These calculated values have been blurred a little, so none is exact

Within approximate HSE, a sulfur–carbon defect pair (S_{C}–C_{i}) in 4H-silicon carbide (remark: S_C–C_i(+2) is lower with its parts further apart) is found to have a complex binding energy for (S_{C}–C_{i})^•• formed from S_{C}^•• + C_{i}^× (positive = bound) of -0.4 eV.
A carbon dopant on a nitrogen site (C_{N}) in wurtzite gallium(III) nitride was studied in approximate HSE, where its (0/+) donor level above the valence band equals 0.15 eV.
Within approximate HSE, La on Al's site next to La on Al's site in α-Al2O3 in R-3c is found to have a (0/+) donor level above the valence band of 1.87 eV.
Within approximate HSE, a boron–silicon defect pair (B_{C}–Si_{C}) in cubic diamond (carbon) is found to have an acceptor ionization energy (-/0) of 1.6 eV.
S on O's site next to W on Hf's site in monoclinic HfO2 in P21/c was studied in approximate HSE (remark: a level of S_O–W_Hf may be missing), where its acceptor ionization energy (-/0) equals 3.94 eV.
Be on In's site next to C on P's site in zinc-blende InP in F-43m was studied in approximate HSE (remark: Be_In–C_P(+3) has rearranged away from the named sites), where its (-/3+) transition level below the conduction band equals 1.04 eV.
A carbon–oxygen defect pair (C_{Si}–O_{i}) in zinc-blende Si0.5Ge0.5 (chemically ordered alloy) was studied in approximate HSE (remark: C_Si–O_i(0) can rearrange into a lower defect; C_Si(0) can rearrange into a lower defect), where its complex binding energy for (C_{Si}–O_{i})^× formed from C_{Si}^× + O_{i}^× (positive = bound) equals 0.41 eV.
Within approximate r²SCAN, V_{N}-mediated P_{N} diffusion in hexagonal boron nitride (1+ charge state) is found to have an energy barrier for migration within the (0 0 1) plane of 4.83 eV.
Migration of the gallium interstitial in garnet Y3Al5O12 (3+ charge state) was studied in approximate HSE, where its E_mig for 3D diffusion equals 0.91 eV.
Within approximate HSE, migration of the chromium interstitial in rutile titania (3+ charge state, unpaired electrons: 3) (remark: By the program's test, r2SCAN's top is a crossing of two electronic states, and not a smooth saddle) is found to have a migration energy (E_m) parallel to [0 0 1] of 2.02 eV.
Within approximate HSE, a copper–silicon defect pair (Cu_{Ga}–Si_{As}) in zinc-blende gallium(III) arsenide (remark: Cu_Ga–Si_As can rearrange into a lower defect) is found to have a (2-/-) double acceptor level above the valence band of 0.32 eV.
A vacancy of O next to a vacancy of Zr in ZrSiO4 in I41/amd was studied in approximate HSE (remark: the host may rearrange around v_O–v_Zr(+3); v_O–v_Zr(+3) may not be converged; the host may rearrange around v_O–v_Zr(+2); v_O–v_Zr(+2) may not be converged), where its (2+/3+) triple donor level above the valence band equals 0.56 eV.
Within approximate r²SCAN, migration of the zinc interstitial in wurtzite aluminum nitride (neutral charge state) is found to have an energy barrier for migration within the (0 0 1) plane of 0.33 eV.
Within approximate HSE, Mg on Al's site next to Mg on Al's site in rhombohedral LaAlO3 in R-3c (remark: the host may rearrange around Mg_Al–Mg_Al(+1)) is found to have a complex binding energy for (Mg_{Al}–Mg_{Al})^• formed from Mg_{Al}^× + Mg_{Al}^• (positive = bound) of 0.42 eV.
A vacancy–fluorine defect pair (V_{Ca}–F_{i}) in cubic calcium fluoride in No. 225 was studied in approximate HSE (remark: v_Ca–F_i(-3) may not be converged), where its (3-/2-) triple acceptor level above the valence band equals 3.47 eV.
Within approximate HSE, a fluorine–titanium defect pair (F_{O}–Ti_{Ga}) in beta-gallium(III) oxide is found to have a complex binding energy for n-type limit, E_F = E_c (positive = bound) of 0.24 eV.
An aluminum–carbon defect pair (Al_{Si}–C_{Si}) in alpha-quartz silicon dioxide in No. 154 was studied in approximate HSE, where its complex binding energy for (Al_{Si}–C_{Si})^• formed from Al_{Si}^× + C_{Si}^• (positive = bound) equals 1.19 eV.
Within approximate HSE, a nitrogen–nitrogen defect pair (N_{O}–N_{O}) in bixbyite yttria is found to have a (2-/+) transition level above the valence band of 3.69 eV.
Within approximate HSE, Te on As's site next to a vacancy of In in CuAu-I ordered InGaAs2 in P-4m2 (an ordered alloy) (remark: v_In can rearrange into a lower defect) is found to have a complex binding energy for p-type limit, E_F = E_v (positive = bound) of 0.9 eV.
A vacancy of Mo next to a vacancy of S in 2H-MoS2 in P63/mmc was studied in approximate HSE, where its complex binding energy for neutral pair from neutral constituents (positive = bound) equals 2.31 eV.
Within approximate HSE, a phosphorus–titanium defect pair (P_{Si}–Ti_{Hf}) in zircon-type hafnium orthosilicate is found to have a (3-/2-) triple acceptor level below the conduction band of 0.8 eV.
Sc on Hf's site next to Y on Zr's site in HfZrO4 in Pc (an ordered alloy) was studied in approximate HSE, where its (2-/0) transition level below the conduction band equals 4.36 eV.
Within approximate HSE, a nitrogen–silicon defect pair (N_{O}–Si_{Ga}) in monoclinic IGZO in No. 10 (chemically ordered alloy) is found to have a complex binding energy for n-type limit, E_F = E_c (positive = bound) of 0.91 eV.
A chlorine–nitrogen defect pair (Cl_{O}–N_{O}) in baddeleyite (zirconium dioxide) was studied in approximate HSE (remark: at or just beyond a band edge in HSE06), where its (2-/-) double acceptor level above the valence band equals 5.53 eV.
A sulfur–sulfur defect pair (S_{Si}–S_{Si}) in c-silicon was studied in approximate HSE, where its complex binding energy for (S_{Si}–S_{Si})^× formed from S_{Si}^× + S_{Si}^× (positive = bound) equals 2.35 eV.
Within approximate HSE, a vacancy–hydrogen defect pair (V_{Sn}–H_{i}) in rutile stannic oxide (remark: the host may rearrange around v_Sn–H_i(0); v_Sn–H_i can rearrange into a lower defect; the host may rearrange around v_Sn(-1); v_Sn can rearrange into a lower defect) is found to have a complex binding energy for (V_{Sn}–H_{i})^× formed from V_{Sn}′ + H_{i}^• (positive = bound) of 1.94 eV.
Within approximate HSE, a vacancy–hydrogen defect pair (V_{Al}–H_{i}) in zinc-blende aluminum arsenide (remark: v_Al–H_i can rearrange into a lower defect; v_Al can rearrange into a lower defect) is found to have a complex binding energy for (V_{Al}–H_{i})′ formed from V_{Al}′′ + H_{i}^• (positive = bound) of 2.15 eV.
Al on In's site next to Mo on In's site in bixbyite In2O3 in Ia-3 was studied in approximate HSE, where its (+/2+) double donor level above the valence band equals 2.54 eV.
Within approximate HSE, a sodium–vacancy defect pair (Na_{Zn}–V_{Zn}) in zinc-blende ZnS in No. 216 (remark: the host may rearrange around Na_Zn–v_Zn(0); Na_Zn–v_Zn can rearrange into a lower defect) is found to have an acceptor ionization energy (-/0) of 0.33 eV.
Within approximate HSE, a nitrogen–sodium defect pair (N_{O}–Na_{Zn}) in B4 zinc(II) oxide (remark: at or just beyond a band edge in HSE06) is found to have a (2-/-) double acceptor level above the valence band of 2.73 eV.
Pt migration by the interstitial mechanism in La2O3 in P-3m1 (hexagonal, charge 0) was studied in approximate r²SCAN, where its energy barrier for migration within the (0 0 1) plane equals 1.46 eV.
Br migration by the interstitial mechanism in Cu2O in Pn-3m (cuprite, charge -1) was studied in approximate r²SCAN (remark: The lowest form's or the saddle's largest moves, in the smaller cell and then in HSE06, add up to over 0.8 Å, so HSE06's value is less sure), where its E_mig for 3D diffusion equals 0.27 eV.